Estimated by a model fitted to DFT

crystal & system & functional & result \\
\hline
Hf0.5Zr0.5O2 in hafnia's polar orthorhombic form, with Hf and Zr in alternate (001) planes & Be_Hf substitutional defect directly beside a single Mn atom replacing Zr & estimated HSE06 & energy gain upon Be_Hf(-2) + Mn_Zr(-2) → Be_Hf–Mn_Zr(-4) -0.36 eV \\
wurtzite GaN & In_Ga-V_N complex & ML-estimated HSE06 & binding energy (positive if they attract) (In_Ga(0) + v_N(+1) → In_Ga–v_N(+1)) 0.57 eV \\